| crystal | space group | system | theory | remark | result |
|---|---|---|---|---|---|
| In0.875Ga0.125As/In0.25Al0.75As0.1875Sb0.8125 on InP(001) | - | - | ML-HSE06 with spin–orbit coupling | this method failed a lab check | conduction band offset Ec(In0.25Al0.75As0.1875Sb0.8125) − Ec(In0.875Ga0.125As) 1.06 eV |
| FeAl5Zn2 | I4/mmm | neutral Fe vacancy, Fe-rich | ML-r2SCAN | - | E_form 1.48 eV |
| CoW on top of a-ZrO2 | - | - | ML-r2SCAN | a learned potential made the glass | unrelaxed W_sep 2.94 J m-2 |
| SnO (001) (P4/nmm)/VH2 (111) (Fm-3m) junction | - | - | ML-r²SCAN+rVV10 | this method failed a lab check | ideal work of separation (W_sep) 0.73 J m-2 |